Estimates only: a machine-learned model predicted what each named method would give, and no value below is a calculation or measurement. Some random noise has been added.

Note that the surrogate DFT-r2SCAN interfacial dopant segregation energy for one Li atom in an interstitial position at the interface between EuSi₂ and Si(001) (remark: an idealized interface) is -0.6 eV.
The short answer is that the surrogate DFT-r2SCAN interface segregation energy (referenced to the dopant inside the semiconductor, negative if the best interface site attracts it) for the Nb₅Si₃/SiGe(001) heterointerface hosting interstitial vanadium (remark: an idealized interface) is about -2.5 eV.
Using surrogate DFT-r2SCAN, we find that the interface segregation energy for Zn at a site normally held by Si sitting between the Ni film and the Si(001) surface (remark: an idealized interface) is -1.75 eV.
With the surrogate DFT-r2SCAN functional, the best-site segregation energy for an interstitial Ru atom sitting between the HfSn (relaxed from COD 2310242) film and the Ge(001) surface (remark: an idealized interface) works out to about -3.1 eV.
Q: What is the surrogate DFT-r2SCAN dopant segregation energy (best interface site relative to the semiconductor interior, negative if the interface is preferred) for the Y₂C/Si(001) heterointerface hosting Bi on the Si sublattice (remark: an idealized interface)? A: -1.2 eV.
